Machine-learning estimates, not calculations

compound; space group; system; method; remark; result
aluminum nitride; -; nearest-neighbor N_{Al}–Va_{Al} pair; ML-predicted HSE06 hybrid DFT; shallow levels aren't counted; (2-/3-) defect level below the bottom of the conduction band 1.77 eV
tetragonal strontium titanate; -; nearest-neighbor Sb_{Sr}–Va_{Ti} pair; surrogate HSE06 hybrid DFT; shallow levels aren't counted; (2+/-) defect level below the bottom of the conduction band 2.35 eV
A-lanthanum oxide; -; nearest-neighbor C_{O}–Sr_{La} pair; ML-HSE06 hybrid DFT; shallow levels aren't counted; (+/0) defect level below the bottom of the conduction band 2.1 eV
monoclinic hafnium oxide; -; nearest-neighbor Mg_{Hf}–Mn_{Hf} pair; ML-estimated HSE06 hybrid DFT; shallow levels aren't counted; (-/2-) defect level below the bottom of the conduction band 4.07 eV
zinc-blende CdTe; F-43m; As on Te's site next to C on Te's site; ML-HSE06 hybrid DFT; shallow levels aren't counted; (+/-) defect level below the bottom of the conduction band 1.12 eV
zinc-blende InP; F-43m; Fe on In's site next to La on In's site; estimated HSE06 hybrid DFT; shallow levels aren't counted; (0/-) defect level below the bottom of the conduction band 0.61 eV
alpha-alumina; R-3c, #167; nearest-neighbor C_{Al}–Se_{O} pair; ML-estimated HSE06 hybrid DFT; shallow levels aren't counted; (0/-) defect level below the bottom of the conduction band 3.04 eV
wurtzite BeO; P63mc; N on O's site next to a vacancy of Be; ML-estimated HSE06 hybrid DFT; shallow levels aren't counted; (-/2-) defect level below the bottom of the conduction band 5.73 eV
romarchite (tin monoxide); -; nearest-neighbor N_{O}–Te_{O} pair; ML-HSE06 hybrid DFT; shallow levels aren't counted; (0/-) defect level below the bottom of the conduction band 0.33 eV
2H-molybdenum disulfide; -; nearest-neighbor Ca_{Mo}–In_{Mo} pair; ML-predicted HSE06 hybrid DFT; shallow levels aren't counted; (0/-) defect level below the bottom of the conduction band 1.34 eV
silicon; -; nearest-neighbor Sb_{Si}–Mn_{i} pair; estimated HSE06 hybrid DFT; shallow levels aren't counted; (+/0) defect level below the bottom of the conduction band 0.13 eV
fluorite calcium fluoride; -; nearest-neighbor O_{F}–Cu_{i} pair; estimated HSE06 hybrid DFT; shallow levels aren't counted; (3+/2+) defect level below the bottom of the conduction band 8.48 eV
2H-tungsten disulfide; -; nearest-neighbor Mo_{W}–Ni_{i} pair; ML-estimated HSE06 hybrid DFT; shallow levels aren't counted; (+/0) defect level below the bottom of the conduction band 0.86 eV
gallium arsenide; -; nearest-neighbor Zn_{Ga}–C_{i} pair; estimated HSE06 hybrid DFT; shallow levels aren't counted; (0/-) defect level below the bottom of the conduction band 0.71 eV
HZO; Pc, #7; nearest-neighbor Ag_{Zr}–Re_{Hf} pair, long-range-ordered alloy; surrogate HSE06 hybrid DFT; shallow levels aren't counted; (3+/2+) defect level below the bottom of the conduction band 5.18 eV
rhombohedral LaAlO3; R-3c; Cd on Al's site next to Hf on Al's site; surrogate HSE06 hybrid DFT; shallow levels aren't counted; (+/0) defect level below the bottom of the conduction band 4.79 eV
wurtzite ZnO; P63mc; In on Zn's site next to Ti on Zn's site; ML-HSE06 hybrid DFT; shallow levels aren't counted; (2+/+) defect level below the bottom of the conduction band 0.2 eV
beta-gallium oxide; C2/m, #12; nearest-neighbor Va_{Ga}–Be_{i} pair; ML-HSE06 hybrid DFT; shallow levels aren't counted; (2+/+) defect level below the bottom of the conduction band 3.41 eV
zinc-blende ZnS; -; nearest-neighbor Mg_{Zn}–Na_{Zn} pair; estimated HSE06 hybrid DFT; shallow levels aren't counted; (0/-) defect level below the bottom of the conduction band 3.29 eV
quartz (silica); P3_221, #154; nearest-neighbor Re_{Si}–O_{i} pair; estimated HSE06 hybrid DFT; shallow levels aren't counted; (2+/+) defect level below the bottom of the conduction band 7.16 eV
h-boron nitride; -; nearest-neighbor Sr_{B}–Va_{B} pair; estimated HSE06 hybrid DFT; shallow levels aren't counted; (2-/3-) defect level below the bottom of the conduction band 0.72 eV
Si2N2O; Cmc21; Al on Si's site next to interstitial Fe; ML-HSE06 hybrid DFT; shallow levels aren't counted; (0/-) defect level below the bottom of the conduction band 2.29 eV
2H-tungsten diselenide; -; nearest-neighbor Mn_{W}–Va_{W} pair; surrogate HSE06 hybrid DFT; shallow levels aren't counted; (-/2-) defect level below the bottom of the conduction band 0.38 eV
germanium; -; nearest-neighbor Va_{Ge}–C_{i} pair; ML-predicted HSE06 hybrid DFT; shallow levels aren't counted; (-/2-) defect level below the bottom of the conduction band 0.23 eV